Estimated by a model fitted to DFT

With estimated r2SCAN+rVV10, we obtain for P6/mmm YB2(10-11) on Immm Na2PtO2(010) (remark: this method failed a lab check: work of separation) a work of separation of 1.45 J m-2.

Calculations on a dysprosium chloride (010)/silver indium selenide (110) stack with estimated r2SCAN+rVV10 yield a work of separation of 0.2 J m-2.